Learned estimates of DFT results (not simulated directly):

Calculations on the GaP0.75Sb0.25/In0.6875Al0.3125As0.1875Sb0.8125 interface on a (001) GaAs substrate with ML-HSE06 with spin–orbit coupling (remark: this method failed a lab check) yield a conduction band lineup (second layer measured from the first layer) of -0.34 eV. Calculations on monolayer GeSe on CoSi2(111) with ML-r2SCAN+rVV10 yield a Wad (unrelaxed) of 1.22 J/m^2. With ML-DFT-r2SCAN, we obtain for a neutral O vacancy in Ba3LaNb3O12 (space group C2/c, #15) (O-rich) a formation energy of 5.93 eV. Calculations on amorphous Al57Zr25Ba18 oxynitride with 13% N with ML-r2SCAN+rVV10 (remark: a learned potential made the glass) yield a mass density of 4.23 g/cc.